Predictions of a model fitted to DFT for known or invented materials

ML-HSE06 run on LiMoO₆V (P2₁/m) finished: predicted bandgap energy = 3.96 eV
ML-HSE06 run on Hf₂O₉RbY₃ (P2₁/m) finished: predicted bandgap energy = 5.29 eV